Estimates from a network trained on simulations:

formula; space group; system; functional; result
SnO (stannous oxide); Cmc21; at 300 K; ML-r2SCAN+rVV10; isotopically pure κph 9 W/(m K)
Zn3Cd2Pt5S10; R32; temperature: 300; ML-r2SCAN+rVV10; direction-averaged phonon thermal conductivity of the isotopically pure crystal at room temperature from the Boltzmann transport equation with r2SCAN 5 W/(m K)
Y3MgGaS7; P63; at 300 K; ML-r2SCAN meta-GGA; isotopically pure κph 2.0 W/(m K)
Mg6CdNiO8; P4/mmm; -; ML-r2SCAN meta-GGA; direction-averaged phonon thermal conductivity of the isotopically pure crystal at room temperature from the Boltzmann transport equation with r2SCAN 15 W/(m K)
MgSnP2; P41212; at 300 K; ML-r2SCAN meta-GGA; isotopically pure κph 12 W/(m K)
Ca4HfO6; R-3c; -; ML-r2SCAN meta-GGA; direction-averaged phonon thermal conductivity of the isotopically pure crystal at room temperature from the Boltzmann transport equation with r2SCAN 2.1 W/(m K)
MgZn3Se4; Amm2; -; ML-r2SCAN+rVV10; direction-averaged phonon thermal conductivity of the isotopically pure crystal at room temperature from the Boltzmann transport equation with r2SCAN 13 W/(m K)
Cs2KSn2Cl7; I4/mmm; at 300 K; ML-r2SCAN+rVV10; isotopically pure κph 0.5 W/(m K)